Estimates, from a fitted model

Columns: ML-estimated band gap [eV]; ML-estimated melting temperature T_m [K]; ML-estimated formation energy [eV per atom]
beryllium zinc oxide (Be0.89Zn0.11O), 8.22, 1937, -3.0
indium magnesium copper selenide (In3.84Mg0.16Cu2Se7), 1.14, 1196, -0.58
N3Pb10I3O13, 2.70, 914, -0.9
aluminum potassium selenide (AlK9Se6) (P2_13), 2.55, 1065, -1.4
Zn0.05Ga0.95Sb0.88Te0.12, 0.77, 964, -0.24
cesium zirconium tungsten oxide (CsZr0.56W1.44O6) (Fd-3m), 3.56, 1481, -2.6
Na2Hg3Se4, 1.47, 920, -0.57
NdCrO2.4S0.6, 2.06, 2274, -2.9
Cmcm CsSm2Ag3S5, 2.28, 1337, -1.4
aluminum gallium nitride (Al0.31Ga0.69N), 4.06, 2250, -1.0
OsP0.1As0.9O, 1.50, 1625, -0.75
ordered Rb1.5Li0.5MoO4, 4.58, 1069, -2.2
Tl0.92K0.08SbTe3, 0.44, 680, -0.18
Ba1.96Sr0.04NdNbO6, 3.87, 2488, -3.3
Ge0.792Si0.198In0.02Ga0.02Te, 0.74, 766, -0.17
KTl2TeS6, 1.96, 687, -0.39
Sr18InAg3Se18S3, 2.66, 1627, -2.0
cadmium platinum oxide (CdPt3O6), 1.02, 1498, -0.80
RbEuBAgO4, 2.79, 1374, -2.4
Cd12Ge17(Ga4O29)2, 3.99, 1548, -1.9
Cs2SiCl6, 5.59, 708, -1.9
ruthenium palladium selenide (Ru0.9Pd0.1Se2), 0.69, 1550, -0.53
KBOs2O6, 0.65, 1481, -1.6
Cu3IS4, 1.92, 914, -0.26
Rb2Hg3S4, 2.64, 970, -0.69
R-3c Cl6MnRb4, 5.43, 847, -2.1
europium yttrium tungsten oxide (Eu2Y6W8O29), 1.28, 1892, -3.0
Ama2 EuCdSnSe4, 1.96, 1156, -1.1
barium arsenide (Ba4As3), 0.71, 1597, -1.3
ruthenium magnesium oxide (Ru1.8Mg0.2O3), 0.62, 1598, -1.2
thallium ytterbium zinc selenide (TlYbZnSe3) (Cmcm), 1.61, 1289, -1.2
Pa-3 Cd4As2Cl2.94Br0.06, 2.02, 926, -0.74